These calculated values have been blurred a little, so none is exact.

The approximate HSE06 prediction for the binding energy (positive means attraction) for neutral defects of the zirconium–strontium complex (Zr_Hf–Sr_Hf) in hafnium oxide HfO₂ (Pca2₁, #29) is about -0.17 eV.
The approximate HSE06 value of the barrier to migration in the [0 0 1] direction for aluminum diffusing interstitially in β-Si₃N₄ (q = +1) is about 0.46 eV.
The approximate r2SCAN with HSE06 band edges data give the n-type barrier height for the ZrN–c-BN (001) interface (remark: this method failed its lab check) as about 3.3 eV.
For the vacancy–zinc complex (V_Ga–Zn_Ga) in zinc blende GaAs (remark: Zn_Ga–v_Ga(0) can rearrange into a lower defect; the host may rearrange around Zn_Ga–v_Ga(0); the host may rearrange around Zn_Ga–v_Ga(-1); Zn_Ga–v_Ga can rearrange into a lower defect), the approximate HSE06 (1−/0) charge transition level below the CBM is 1.48 eV.
According to approximate r2SCAN, the segregation free energy at grain boundaries (ΔF_seg) for Ba dissolved in Al at 450 K equals -2.30 eV.
If you need the ΔEv (Al₀.₆₂₅Ga₀.₃₇₅As₀.₆₂₅P₀.₃₇₅ relative to AlAs₀.₆₈₇₅P₀.₃₁₂₅) for the Al₀.₆₂₅Ga₀.₃₇₅As₀.₆₂₅P₀.₃₇₅/AlAsP (31.25% P) interface on AlAs(001), approximate HSE06 with spin–orbit coupling gives about 0.25 eV.
Applied to Cu₂MgSiS₄ (110)/KHgF₃ (100), approximate r2SCAN+rVV10 with HSE06 band edges gives the ΔEc (Cu₂MgSiS₄ relative to KHgF₃) as 1.9 eV.
Estimated activation energy for diffusion (Ea) for diffusion of gold-site silicon via gold vacancies in fcc Au (approximate r2SCAN): 0.07 eV.
Note that the approximate HSE06 with spin–orbit coupling ΔEv (GaP₀.₈₇₅Sb₀.₁₂₅ relative to AlAs₀.₂₅P₀.₇₅) for GaP0.875Sb0.125/AlAs0.25P0.75 on AlAs0.25P0.75(110) is about 0.86 eV.
We report the approximate r2SCAN with HSE06 band edges p-type barrier height for the CoAl–Si (111) interface (remark: this method failed its lab check) as 0.7 eV.
[approximate r2SCAN] The energy of vacancy formation for W migration by the vacancy mechanism in Mo (Im-3m, bcc, on Mo's site, paired with a vacancy of Mo) is 3.6 eV.
